# Approximate values from a learned model (not calculations)

According to ML-r2SCAN, intermetallic Sr12La9Ag7Pd5 (space group Pc) has a transverse acoustic velocity of 1.47 km s⁻¹. According to ML-r2SCAN, intermetallic Al3InCoAg2 (space group P-6m2) has a transverse acoustic velocity of 2.54 km s⁻¹. At the ML-r2SCAN level, CaIrAs2 (space group Cmcm) shows a transverse acoustic velocity of 1.83 km s⁻¹. According to ML-r2SCAN, AuFe6Nb2Ta2Zr2 (space group Imm2) has a transverse acoustic velocity of 2.60 km s⁻¹. At the ML-r2SCAN level, intermetallic Zr6MnAu (space group I4/mmm) shows a transverse acoustic velocity of 2.16 km s⁻¹. At the ML-r2SCAN+rVV10 level, PtGa2Sb (space group P4/mmm) shows a transverse acoustic velocity of 1.50 km s⁻¹. At the ML-r2SCAN level, YCr6Si6 (yttrium chromium silicide) (space group P6/mmm) shows a transverse acoustic velocity of 4.90 km s⁻¹. At the ML-r2SCAN level, ordered Sr0.75Ca0.25Mg (space group P4/mmm) shows a transverse acoustic velocity of 2.37 km s⁻¹.